Estimates, from a fitted model

Table. ML-estimated energy gap [eV].
Zn1.6Hg0.4SSe = 2.04
CeInO3 = 2.69
Ce2CuRbSe4 = 1.55
Sr3Bi2S7 = 1.37
Cu0.61Zn0.39Cr2S4 = 1.34
GeAs2Se3S3 [R3] = 1.94
Eu2NiGe2Se6O = 1.58
ZnCr2S3.96Se0.04 = 1.69
Cu3NbS3.95Se0.05 = 2.58
Al0.85In0.15HO2 = 6.24
Cd9B2C4Cl8 = 2.83
monoclinic Si(SeO3)2 [P2_1/c, monoclinic] = 5.73
Pb3As2S8 = 1.86
Cd2GeSe4 = 1.83
NaH6Se = 4.49
Ag2HgSiTe4 [I-42m] = 0.81
SrLiGaS3 = 3.72
RbCdH3 = 3.86
Be3As2 = 1.33
Sr0.9Ba0.1HI = 4.22
CsSbMoO6 = 3.05
MgTe0.95S0.05 = 3.45
orthorhombic EuHgSnS0.8Te3.2 [Ama2, orthorhombic] = 1.26
GeBi3Sb4As3O19 = 3.24